Surrogate-model predictions

Q: What does ML-estimated HSE06 give for C on N's site next to Cu on Ga's site in wurtzite GaN?
A: The charge-conserving binding energy for C_N(-1) + Cu_Ga(-1) → C_N–Cu_Ga(-2) is -0.1 eV.

Q: What does estimated HSE06 give for the F_Si-V_Si pair in the -1 charge state in Si (Fd-3m) (diamond-cubic)?
A: The activation energy for migration is 2.05 eV.

Q: What does surrogate HSE06 give for a complex of the F_O substitutional defect and Fe at a site normally held by Ti at nearest-neighbour separation in rutile TiO2 (P42/mnm)?
A: The binding energy (positive if they attract) (F_O(0) + Fe_Ti(-1) → F_O–Fe_Ti(-1)) is 0.16 eV.

Q: What does estimated r2SCAN give for Fe on the Ga site paired with a Ga vacancy in charge state -3 in GaAs (F-43m) (zinc-blende)?
A: The migration barrier is 1.95 eV.